None of the values below was calculated or measured; each is a machine-learned estimate of what the named method would yield. Some random noise has been added.

Note on C occupying one Si site at the interface of amorphous SiO2 on Si(001) (remark: an idealized interface; a learned potential made the glass): dopant segregation energy with estimated r2SCAN is about -1.4 eV.
We consider the Ag(001)/TaSi2(11-21) (C40 structure) junction incorporating 2.6 atoms/nm² of N (remark: this method has passed no lab check, and failed one on pairs that react), for which the estimated r2SCAN+rVV10 relaxed separation work (lower of the values for leaving the impurity on the film or on the substrate) is about 1.87 J/m².
If estimated HSE06 is used for an interstitial F atom trapped by the As2V cluster in Ge (Fd-3m), the resulting interstitial trapping energy (energy before capture minus energy after, neutral charge states throughout) is about 1.8 eV.
The estimated r2SCAN result for the impurity-modified work of separation of the W(110)/β-YF3-type YF3(001) interface with F at an areal density of 13.8 nm^-2 (remark: not checked against measurements) is 0.3 J/m2.
If estimated r2SCAN+rVV10 is used for Co(0001) on wolframite-type MgWO4(010) with H at a dose of 5.8e14 cm^-2 where the two meet (remark: this method failed a lab check: a work of adhesion's change between two substrates), the resulting relaxed adhesion energy (work per area to split the interface, minimized over which surface keeps the impurity) is 0.6 J/m2.
